Sr₂Rh₂Al₃ (space group C2/m, #12) by ML-r²SCAN -> smallest principal plasma frequency 2.57 eV
InTi₄O₈ (space group R-3m, #166) by ML-r2SCAN+rVV10 -> smallest principal plasma frequency 0.10 eV
BaPd₃ (space group Cmcm, #63) by ML-r²SCAN -> smallest principal plasma frequency 1.61 eV
CdIrCl₆ (space group C2, #5) by ML-r2SCAN+rVV10 -> smallest principal plasma frequency 0.80 eV
YTaAl₂Mo₂As (space group P4/nmm, #129) by ML-r²SCAN -> smallest principal plasma frequency 2.25 eV
CaIrZnGa (space group C2/m, #12) by ML-r²SCAN -> smallest principal plasma frequency 2.32 eV
Ta₂MgAg₄Zn₃ (space group Imm2, #44) by ML-r²SCAN -> smallest principal plasma frequency 3.20 eV
TiCr₂Rh₉ (space group P4/mmm, #123) by ML-r²SCAN -> smallest principal plasma frequency 4.23 eV
Bi₅LaGa (space group P4/mmm, #123) by ML-r²SCAN -> smallest principal plasma frequency 4.90 eV
Cr2Pt2Au (space group I4mm) by ML-r²SCAN -> smallest principal plasma frequency 2.35 eV
Er₃Co₄Si₄ (space group Immm, #71) by ML-r²SCAN -> smallest principal plasma frequency 2.00 eV
Hf2FeAl2 (space group P4/mbm) by ML-r²SCAN -> smallest principal plasma frequency 1.77 eV
AuCu₆Al₆ (space group Immm, #71) by ML-r²SCAN -> smallest principal plasma frequency 4.83 eV
Y₁₆Zr₃ScV₄ (space group R3m, #160) by ML-r²SCAN -> smallest principal plasma frequency 1.03 eV
W2TiNbC4 (space group P2/m) by ML-r²SCAN -> smallest principal plasma frequency 5.91 eV
SrAg6Ga2 (space group P4/mmm) by ML-r²SCAN -> smallest principal plasma frequency 5.23 eV
CaPt₅Ga₂ (space group Immm, #71) by ML-r²SCAN -> smallest principal plasma frequency 3.83 eV
Li₂Al₂₅Zn₃₀Au₃ (space group C2/m, #12) by ML-r²SCAN -> smallest principal plasma frequency 4.34 eV
CaMg₁₄Ag (space group Pca2₁, #29) by ML-r²SCAN -> smallest principal plasma frequency 4.05 eV
Ba₂La₂Mn₂Zn₃Sb₇ (space group Fmmm, #69) by ML-r2SCAN+rVV10 -> smallest principal plasma frequency 0.69 eV
Sr2Y2Zn2Sn5Au5 (space group C222) by ML-r²SCAN -> smallest principal plasma frequency 2.24 eV
Ca₃GaSb₂N (space group Immm, #71) by ML-r2SCAN+rVV10 -> smallest principal plasma frequency 0.64 eV
Hf₃TiMn₄Pt₂Au₆ (space group P-3m1, #164) by ML-r²SCAN -> smallest principal plasma frequency 2.63 eV
Na₃Nb₂O₇ (space group I4/mmm, #139) by ML-r²SCAN -> smallest principal plasma frequency 0.36 eV